Surrogate-model predictions for known or invented materials (not first-principles results)

We ran ML-DFT (r2SCAN) on tetragonal BaZrFe$_{4}$GeSb$_{13}$ in I4/mmm and found that its formation energy from the elements is -0.1 eV atom⁻¹.
We ran ML-DFT (r2SCAN) on tetragonal Ca$_{2}$Au$_{3}$Al$_{4}$Si in P$\bar{4}$m2 and found that its formation energy from the elements is -0.6 eV atom⁻¹.
When triclinic C$_{15}$H$_{19}$NO$_{4}$ in P$\bar{1}$ is calculated with ML-r2SCAN+rVV10, the formation energy from the elements is -0.3 eV atom⁻¹.
When tetragonal VCo$_{4}$SiGe$_{3}$ in I4/mmm is calculated with ML-DFT (r2SCAN), the formation energy from the elements is -0.1 eV atom⁻¹.
We ran ML-r2SCAN+U+rVV10 on monoclinic Pd$_{2}$TiVS$_{6}$ in Cm and found that its formation energy from the elements is -0.8 eV atom⁻¹.
When monoclinic V$_{7}$Zn$_{2}$CoSi$_{2}$ in Cm is calculated with ML-DFT (r2SCAN), the formation energy from the elements is -0.3 eV atom⁻¹.
We ran ML-r2SCAN+rVV10 on orthorhombic La$_{4}$GaSbO in Cmcm and found that its formation energy from the elements is -1.5 eV atom⁻¹.
We ran ML-r2SCAN+rVV10 on tetragonal Na$_{2}$In$_{14}$Sn$_{11}$Sb$_{6}$ in I$\bar{4}$2m and found that its formation energy from the elements is -0.1 eV atom⁻¹.